Ag2Ga2TeSe3 (space group C2), Sr on Ag's site, in the growth that favours it most / ML-r²SCAN+rVV10 with HSE06 band edges (remark: further charges may be stable) / defect formation energy of the 0 charge state for E_F at the valence band edge: 2.08 eV
P-3m1 SrMg2As2(0001) on F-43m InP(110) / ML-r²SCAN+rVV10 with HSE06 band edges / conduction-band edge of SrMg2As2 above that of InP: 0.65 eV
Sc1 Ti1 V2 (space group Fm-3m, no. 225) / ML-PBEsol / magnetization: 0.083 T
Cu5 Pt5 W2 (space group C2/m, no. 12) / ML-r2SCAN / mean ε2 over 800–2500 nm (interband only, no Drude term): 53.2